Machine-learning estimates, not calculations

- β-Ga2O3, Li_Ga-Ni_Ga complex: surrogate HSE06 binding energy (positive if they attract) (Li_Ga(-2) + Ni_Ga(-1) → Li_Ga–Ni_Ga(-3)) -0.7 eV
- α-Al2O3, P on the Al sublattice adjacent to a single N atom replacing O: ML-estimated HSE06 binding energy of the pair in charge state -5 -0.94 eV
- monoclinic HfO2 (P21/c), extra F atom between lattice sites in the first coordination shell of La on the Hf sublattice: estimated HSE06 neutral binding energy 1.79 eV
- wurtzite GaN (P63mc), nearest-neighbour pair of Mn on the Ga sublattice and the Hf_Ga substitutional defect: ML-estimated HSE06 energy released by the reaction Hf_Ga(+1) + Mn_Ga(+1) → Hf_Ga–Mn_Ga(+2) -0.23 eV
- wurtzite AlN, In on Al's site next to a vacancy of Al: ML-HSE06 binding energy (positive if they attract) (between neutral defects) 0.09 eV